Estimates, from a fitted model

Columns: ML-estimated mean atomic volume [Å³]; ML-estimated thermal conductivity λ [W/(m K)]
Nd2BiS2 27, 9.4
AgBrH2O 14.9, 0.74
CuW2O5 11.3, 4.27
Yb2Hf4SO14 (P-1) 12.2, 3.63
Cu0.94Zn0.06Cr2S4 17.0, 2.38
LaPdGe (Pnma) 22, 5.6
NaHMoCdO5 13.4, 1.75
HfSiAs 17.5, 20.3
PH10Nd2N2ClO2 10.8, 1.34
MnSn3H5N2Cl3 17.8, 1.24
NaH4N2O2 9.7, 1.71
Cs3Dy2Br9 37, 0.477
NaCo2H3Se2O8 11.4, 1.54
Rb4Nb2H2PbO10 16.6, 0.79
Cs3Nd3Sb4S16 28, 0.69
Mo3TeI7 33, 1.06